Machine-learning estimates, not calculations

formula	method	work of separation [J m-2]
P4mm BaTiO3(110) on R-3m NaLuS2(10-14)	surrogate r²SCAN+rVV10	0.8
rutile-type ruthenium dioxide (100) with an orthorhombic platinum monogermanide (001) overlayer	surrogate r²SCAN+rVV10	1.5
orthorhombic platinum monogermanide (001) with a cubic ruthenium aluminide (100) overlayer	surrogate r²SCAN+rVV10	4.2
B2 HoHg(110) with a hexagonal LaGa2(10-11) overlayer	surrogate r²SCAN+rVV10	2